Surrogate-model predictions

wurtzite aluminium nitride, Mn atom occupying an Al lattice site adjacent to a Mn atom occupying an Al lattice site ($\mathrm{Mn_{Al}}$–$\mathrm{Mn_{Al}}$) | estimated HSE06 | E$_{b}$ (isolated defects minus complex) for ($\mathrm{Mn_{Al}}$-$\mathrm{Mn_{Al}}$)$^{×}$ formed from $\mathrm{Mn_{Al}}^{×}$ + $\mathrm{Mn_{Al}}^{×}$ 0.52 eV
4H-SiC [P63mc], Sc on Si's site next to interstitial O | ML-predicted HSE06 | E$_{b}$ (isolated defects minus complex) for ($\mathrm{Sc_{Si}}$-$\mathrm{O_{i}}$)′ formed from $\mathrm{Sc_{Si}}$′ + $\mathrm{O_{i}}^{×}$ 0.73 eV
rutile titanium(IV) oxide, Zr atom occupying a Ti lattice site adjacent to a N interstitial defect ($\mathrm{Zr_{Ti}}$–$\mathrm{N_{i}}$) | surrogate HSE06 | E$_{b}$ (isolated defects minus complex) for ($\mathrm{Zr_{Ti}}$-$\mathrm{N_{i}}$)$^{•••}$ formed from $\mathrm{Zr_{Ti}}^{×}$ + $\mathrm{N_{i}}^{•••}$ 0.06 eV
CaF2 [Fm-3m], F on Ca's site next to Ge on Ca's site | ML-predicted HSE06 | E$_{b}$ (isolated defects minus complex) for ($\mathrm{F_{Ca}}$-$\mathrm{Ge_{Ca}}$)′′ formed from $\mathrm{F_{Ca}}$′′ + $\mathrm{Ge_{Ca}}^{×}$ 1.74 eV
germanium-I, substitutional I adjacent to substitutional Sb ($\mathrm{I_{Ge}}$–$\mathrm{Sb_{Ge}}$) | estimated HSE06 | E$_{b}$ (isolated defects minus complex) for ($\mathrm{I_{Ge}}$-$\mathrm{Sb_{Ge}}$)$^{•}$ formed from $\mathrm{I_{Ge}}^{•}$ + $\mathrm{Sb_{Ge}}^{•}$ + e⁻ 0.42 eV
beta-gallium sesquioxide, As atom occupying an O lattice site adjacent to a Ca atom occupying a Ga lattice site ($\mathrm{As_{O}}$–$\mathrm{Ca_{Ga}}$) | ML-HSE06 | E$_{b}$ (isolated defects minus complex) for ($\mathrm{As_{O}}$-$\mathrm{Ca_{Ga}}$)$^{•}$ formed from $\mathrm{As_{O}}^{••}$ + $\mathrm{Ca_{Ga}}$′ 1.18 eV
monoclinic hafnium(IV) oxide [P2$_{1}$/c], As atom occupying an O lattice site adjacent to interstitial O ($\mathrm{As_{O}}$–$\mathrm{O_{i}}$) | surrogate HSE06 | E$_{b}$ (isolated defects minus complex) for ($\mathrm{As_{O}}$-$\mathrm{O_{i}}$)$^{•••••}$ formed from $\mathrm{As_{O}}^{•••••}$ + $\mathrm{O_{i}}^{×}$ 3.38 eV
hafnium zirconate [Pc], Mg atom occupying a Hf lattice site adjacent to a Cr interstitial defect ($\mathrm{Mg_{Hf}}$–$\mathrm{Cr_{i}}$), ordered alloy | ML-predicted HSE06 | E$_{b}$ (isolated defects minus complex) for ($\mathrm{Mg_{Hf}}$-$\mathrm{Cr_{i}}$)$^{••}$ formed from $\mathrm{Mg_{Hf}}$′′ + $\mathrm{Cr_{i}}^{••••}$ 2.74 eV
zincblende gallium monoarsenide, Be atom occupying a Ga lattice site adjacent to a Te atom occupying an As lattice site ($\mathrm{Be_{Ga}}$–$\mathrm{Te_{As}}$) | ML-HSE06 | E$_{b}$ (isolated defects minus complex) for ($\mathrm{Be_{Ga}}$-$\mathrm{Te_{As}}$)$^{×}$ formed from $\mathrm{Be_{Ga}}$′ + $\mathrm{Te_{As}}^{•}$ 0.48 eV
α-quartz silicon(IV) oxide, Al atom occupying a Si lattice site adjacent to a Na atom occupying a Si lattice site ($\mathrm{Al_{Si}}$–$\mathrm{Na_{Si}}$) | ML-estimated HSE06 | E$_{b}$ (isolated defects minus complex) for neutral defects 2.11 eV
indium gallium zinc oxide [P2/m], Cd atom occupying a Ga lattice site adjacent to a N atom occupying an O lattice site ($\mathrm{Cd_{Ga}}$–$\mathrm{N_{O}}$), ordered alloy | estimated HSE06 | E$_{b}$ (isolated defects minus complex) for ($\mathrm{Cd_{Ga}}$-$\mathrm{N_{O}}$)′′ formed from $\mathrm{Cd_{Ga}}$′ + $\mathrm{N_{O}}$′ -0.68 eV
zincblende indium monophosphide [F$\bar{4}$3m], C atom occupying a P lattice site adjacent to a Zr atom occupying an In lattice site ($\mathrm{C_{P}}$–$\mathrm{Zr_{In}}$) | estimated HSE06 | E$_{b}$ (isolated defects minus complex) for ($\mathrm{C_{P}}$-$\mathrm{Zr_{In}}$)$^{×}$ formed from $\mathrm{C_{P}}$′ + $\mathrm{Zr_{In}}^{•}$ 0.42 eV
hexagonal boron nitride, Nb atom occupying a B lattice site adjacent to a F interstitial defect ($\mathrm{Nb_{B}}$–$\mathrm{F_{i}}$) | surrogate HSE06 | E$_{b}$ (isolated defects minus complex) for ($\mathrm{Nb_{B}}$-$\mathrm{F_{i}}$)′ formed from $\mathrm{Nb_{B}}^{×}$ + $\mathrm{F_{i}}$′ 1.49 eV
bixbyite diindium trioxide [Ia$\bar{3}$], Ga atom occupying an O lattice site adjacent to a missing O atom ($\mathrm{Ga_{O}}$–$\mathrm{v_{O}}$) | ML-estimated HSE06 | E$_{b}$ (isolated defects minus complex) for ($\mathrm{Ga_{O}}$-$\mathrm{v_{O}}$)$^{•••}$ formed from $\mathrm{Ga_{O}}^{•}$ + $\mathrm{v_{O}}^{••}$ 0.25 eV
2H-moly disulfide, Ag atom occupying a Mo lattice site adjacent to an O atom occupying a S lattice site ($\mathrm{Ag_{Mo}}$–$\mathrm{O_{S}}$) | ML-HSE06 | E$_{b}$ (isolated defects minus complex) for ($\mathrm{Ag_{Mo}}$-$\mathrm{O_{S}}$)′′ formed from $\mathrm{Ag_{Mo}}$′′ + $\mathrm{O_{S}}^{×}$ 0.47 eV
wurtzite gallium mononitride [P6$_{3}$mc], Hf atom occupying a Ga lattice site adjacent to a missing Ga atom ($\mathrm{Hf_{Ga}}$–$\mathrm{v_{Ga}}$) | ML-HSE06 | E$_{b}$ (isolated defects minus complex) for ($\mathrm{Hf_{Ga}}$-$\mathrm{v_{Ga}}$)$^{•}$ formed from $\mathrm{Hf_{Ga}}^{•}$ + $\mathrm{v_{Ga}}^{×}$ 0.41 eV
2H-WS2 [P63/mmc], In on W's site next to P on W's site | ML-estimated HSE06 | E$_{b}$ (isolated defects minus complex) for ($\mathrm{In_{W}}$-$\mathrm{P_{W}}$)′ formed from $\mathrm{In_{W}}$′ + $\mathrm{P_{W}}^{×}$ 0.27 eV
B1 magnesium monoxide, Hf atom occupying a Mg lattice site adjacent to a Nb atom occupying a Mg lattice site ($\mathrm{Hf_{Mg}}$–$\mathrm{Nb_{Mg}}$) | ML-HSE06 | E$_{b}$ (isolated defects minus complex) for ($\mathrm{Hf_{Mg}}$-$\mathrm{Nb_{Mg}}$)′ formed from $\mathrm{Hf_{Mg}}^{×}$ + $\mathrm{Nb_{Mg}}^{×}$ + e⁻ 0.98 eV
diamond cubic elemental silicon [Fd$\bar{3}$m], Be interstitial defect adjacent to a Cr interstitial defect ($\mathrm{Be_{i}}$–$\mathrm{Cr_{i}}$) | ML-HSE06 | E$_{b}$ (isolated defects minus complex) for neutral defects 0.85 eV
zinc-blende SiGe [F-43m], Sc on Si's site next to Zn on Si's site, an ordered alloy | estimated HSE06 | E$_{b}$ (isolated defects minus complex) for ($\mathrm{Sc_{Si}}$-$\mathrm{Zn_{Si}}$)′′ formed from $\mathrm{Sc_{Si}}$′ + $\mathrm{Zn_{Si}}$′ -0.17 eV
cubic yttrium sesquioxide, F atom occupying an O lattice site adjacent to a Ti atom occupying an Y lattice site ($\mathrm{F_{O}}$–$\mathrm{Ti_{Y}}$) | estimated HSE06 | E$_{b}$ (isolated defects minus complex) for ($\mathrm{F_{O}}$-$\mathrm{Ti_{Y}}$)$^{••}$ formed from $\mathrm{F_{O}}^{•}$ + $\mathrm{Ti_{Y}}^{•}$ 0.05 eV
rhombohedral lanthanum aluminium oxide [R$\bar{3}$c], Ca atom occupying a La lattice site adjacent to a Ta atom occupying a La lattice site ($\mathrm{Ca_{La}}$–$\mathrm{Ta_{La}}$) | ML-estimated HSE06 | E$_{b}$ (isolated defects minus complex) for ($\mathrm{Ca_{La}}$-$\mathrm{Ta_{La}}$)$^{•}$ formed from $\mathrm{Ca_{La}}$′ + $\mathrm{Ta_{La}}^{••}$ 0.4 eV
zincblende aluminium arsenide, In atom occupying an Al lattice site adjacent to a Re atom occupying an Al lattice site ($\mathrm{In_{Al}}$–$\mathrm{Re_{Al}}$) | ML-HSE06 | E$_{b}$ (isolated defects minus complex) for Fermi energy at mid-gap 0.1 eV
β-Si3N4 [P63/m], Nb on Si's site next to interstitial Si | ML-predicted HSE06 | E$_{b}$ (isolated defects minus complex) for ($\mathrm{Nb_{Si}}$-$\mathrm{Si_{i}}$)$^{•}$ formed from $\mathrm{Nb_{Si}}^{×}$ + $\mathrm{Si_{i}}^{•}$ 1.86 eV
alpha-tin(II) oxide [P4/nmm], K atom occupying a Sn lattice site adjacent to a Ti atom occupying a Sn lattice site ($\mathrm{K_{Sn}}$–$\mathrm{Ti_{Sn}}$) | surrogate HSE06 | E$_{b}$ (isolated defects minus complex) for ($\mathrm{K_{Sn}}$-$\mathrm{Ti_{Sn}}$)′ formed from $\mathrm{K_{Sn}}$′ + $\mathrm{Ti_{Sn}}^{×}$ 0.05 eV
zircon-type ZrSiO$_{4}$, La atom occupying a Zr lattice site adjacent to a missing O atom ($\mathrm{La_{Zr}}$–$\mathrm{v_{O}}$) | ML-estimated HSE06 | E$_{b}$ (isolated defects minus complex) for neutral defects 3.5 eV
tetragonal strontium titanium trioxide [I4/mcm], Al atom occupying a Ti lattice site adjacent to a C interstitial defect ($\mathrm{Al_{Ti}}$–$\mathrm{C_{i}}$) | estimated HSE06 | E$_{b}$ (isolated defects minus complex) for ($\mathrm{Al_{Ti}}$-$\mathrm{C_{i}}$)′ formed from $\mathrm{Al_{Ti}}$′ + $\mathrm{C_{i}}^{×}$ 0.28 eV
zincblende gallium monophosphide, Fe atom occupying a Ga lattice site adjacent to a Sb atom occupying a Ga lattice site ($\mathrm{Fe_{Ga}}$–$\mathrm{Sb_{Ga}}$) | ML-HSE06 | E$_{b}$ (isolated defects minus complex) for Fermi energy at the conduction band edge 0.19 eV
θ-aluminum(III) oxide, Be atom occupying an Al lattice site adjacent to a N interstitial defect ($\mathrm{Be_{Al}}$–$\mathrm{N_{i}}$) | ML-estimated HSE06 | E$_{b}$ (isolated defects minus complex) for ($\mathrm{Be_{Al}}$-$\mathrm{N_{i}}$)$^{••}$ formed from $\mathrm{Be_{Al}}^{×}$ + $\mathrm{N_{i}}^{••}$ 1.64 eV
zincite (zinc monoxide), Mg atom occupying a Zn lattice site adjacent to a Sr atom occupying a Zn lattice site ($\mathrm{Mg_{Zn}}$–$\mathrm{Sr_{Zn}}$) | surrogate HSE06 | E$_{b}$ (isolated defects minus complex) for ($\mathrm{Mg_{Zn}}$-$\mathrm{Sr_{Zn}}$)$^{×}$ formed from $\mathrm{Mg_{Zn}}^{×}$ + $\mathrm{Sr_{Zn}}^{×}$ -0.01 eV
fluorite ceric oxide, Al atom occupying a Ce lattice site adjacent to a Sn atom occupying a Ce lattice site ($\mathrm{Al_{Ce}}$–$\mathrm{Sn_{Ce}}$) | ML-estimated HSE06 | E$_{b}$ (isolated defects minus complex) for ($\mathrm{Al_{Ce}}$-$\mathrm{Sn_{Ce}}$)$^{••}$ formed from $\mathrm{Al_{Ce}}^{••}$ + $\mathrm{Sn_{Ce}}^{×}$ 0.54 eV
cubic scandium sesquioxide [Ia$\bar{3}$], C atom occupying a Sc lattice site adjacent to a Co interstitial defect ($\mathrm{C_{Sc}}$–$\mathrm{Co_{i}}$) | estimated HSE06 | E$_{b}$ (isolated defects minus complex) for neutral defects 3.4 eV